Neural-network predictions for known or invented materials (not simulated directly):

Calculations on La0.5Bi0.5Al0.5Sc0.5O3/BaTiO3 on SrTiO3(001) with an ML model of a dielectric-dependent hybrid + SOC (remark: this method failed a lab check) yield a ΔEc (BaTiO3 relative to La0.5Bi0.5Al0.5Sc0.5O3) of -1.2 eV.
With an ML model of a learned potential, we obtain for GaSi glass (atomic ratio Ga:Si = 45:55) a mass per unit volume of 4.1 g/cm3.
With ML-r2SCAN+rVV10, we obtain for AcLa2Cs3S6 (C2/m) (temperature: 300 K) a lattice thermal conductivity κl in the absence of isotopic disorder of 2.0 W/(m K).
Calculations on P on Ga's site in BeGaSiP3 (P2221) with ML-r2SCAN+rVV10 with HSE06 band edges (remark: further charges may be stable) yield a (+1/0) level relative to the valence band maximum of 1.3 eV.
Calculations on the (001) surface of Sn2H3TlMoO3Cl2 (P-1) (from the bulk band edges) with ML-r2SCAN+rVV10 yield a VBM depth below vacuum of 5.1 eV.
With an ML model of a learned potential, we obtain for amorphous Ge27Sb5Si68 a mass per unit volume of 4.2 g/cm3.
With ML-HSE06 hybrid DFT, we obtain for a Mg_Al center in AlMg2SbN4 (Pmn21) (remark: further charges may be stable) a (0/-1) level relative to the valence band maximum of 0.7 eV.
With ML-r2SCAN+rVV10 with HSE06 band edges, we obtain for ML SnS contacted by Ni(100) (remark: this method failed a lab check) an electron barrier height of 0.7 eV.
With ML-r2SCAN meta-GGA, we obtain for InYTiO (P-6m2) a predicted band-gap energy of 0.0 eV.
Calculations on Pb4GeS5 (I4) (temperature: 300 K) with ML-r2SCAN+rVV10 yield a lattice thermal conductivity κl in the absence of isotopic disorder of 1.1 W/(m K).
With ML-r2SCAN meta-GGA, we obtain for a neutral v_N center in CmHf6N9 (R-3) (N-rich limit) an E_f of 4.4 eV.
With ML-r2SCAN, quasi-harmonic to first order, we obtain for ordered Ba0.5Sr1.5Ge (Pmc21) a r2SCAN-calculated average linear thermal expansivity at room temperature of 15 ppm/°C.
Calculations on amorphous Ti42Hf27Zr17Nb14 oxide with ML-r2SCAN with HSE06's shift (remark: a learned potential made the glass; this method failed a lab check) yield a predicted Tauc gap of 4.2 eV.
Calculations on RbPrS2O8 (P-1) (temperature: 300 K) with ML-r2SCAN meta-GGA yield a lattice thermal conductivity κl in the absence of isotopic disorder of 1.2 W/(m K).
Calculations on the (120) SnIn3Ag3S8 surface (Pnnm) with ML-r2SCAN+rVV10 yield a VBM depth below vacuum of 5.8 eV.
Calculations on Au4W3Ru (Pmmm) with an ML model of the bands' velocities (r2SCAN, with PBEsol's spin-orbit correction) yield a r2SCAN plasma frequency of 4.5 eV.
With ML-r2SCAN+rVV10 with HSE06 band edges, we obtain for fcc Pt(111)/hexagonal CdS(11-20) (remark: this method failed a lab check) an electron barrier height of 0.3 eV.
With ML-r2SCAN meta-GGA, we obtain for Ga–Zn–O glass (23 at.% Ga, 21.2 at.% Zn and 55.8 at.% O) (remark: a learned potential made the glass) an εs of 12.
Calculations on the (10-11) Ru3Ni surface (P-6m2) with an ML model of the study of adsorption in HSE06 (starting from r2SCAN+rVV10's structures) yield a HSE06 adsorption energy of CO of -2.2 eV.
With ML-r2SCAN+rVV10, we obtain for Ti–Zr–O glass (26.3 at.% Ti, 7 at.% Zr and 66.7 at.% O) (remark: a learned potential made the glass) a density (d) of 4.3 g/cm3.
Calculations on In3Na2KI6 (C2/m) with ML-r2SCAN+rVV10 yield a conduction-band effective mass of 0.5 m_e.
With ML-r2SCAN meta-GGA, we obtain for Si–B–Li–O glass (23.6 at.% Si, 9.2 at.% B, 4.1 at.% Li and 63.1 at.% O) (remark: a learned potential made the glass) an εs of 4.2.
With ML-r2SCAN with HSE06's shift, we obtain for amorphous Pt57Si43 oxynitride with 41% N (remark: a learned potential made the glass; this method failed a lab check) a predicted Tauc gap of 3.1 eV.
Calculations on Fm-3m Al(100) on Pm-3m SmRh(110), fit 2 with ML-r2SCAN+rVV10 (remark: this method failed a lab check) yield a work of separation (WoS) of 2.8 J m⁻².